Mn-doped Ti at 700 K / ML-DFT-r2SCAN / segregation free energy at grain boundaries (ΔF_seg): -0.2 eV
FeLaNiO3S (P-1, triclinic) / ML-r²SCAN+U (remark: without LO-TO splitting) / highest Γ-point phonon frequency: 640 cm^-1
ML GeSe/Sb(01-12) / ML-r²SCAN+rVV10 / work of separation without relaxation: 0.4 J/m^2
Al0.4375Ga0.5625As0.9375Sb0.0625/Ga0.875In0.125Sb interface, pseudomorphic on AlAs(001) / ML-HSE06 + spin-orbit coupling (remark: this method failed a lab check) / valence band offset of Al0.4375Ga0.5625As0.9375Sb0.0625 with respect to In0.125Ga0.875Sb: -1.3 eV
Be13Cu2Te14 (P222_1, orthorhombic) / ML-r²SCAN+rVV10 / effective mass of holes: 0.5 m_e
AgCd2InS4 (I-42m, tetragonal), Ir-for-Ag substitution, under the most favorable growth conditions for the defect / ML-r²SCAN+rVV10 with HSE06 band edges (remark: further charges may be stable) / energy of defect formation with the Fermi level at the gap centre: 2.3 eV
SiGe(100)–LaTe interface / ML-r²SCAN with HSE06 band edges (remark: this method failed a lab check) / Schottky barrier to the conduction band: 0.6 eV
Mg2CaTe3 (Imm2) / ML-r²SCAN+rVV10 / G: 9 GPa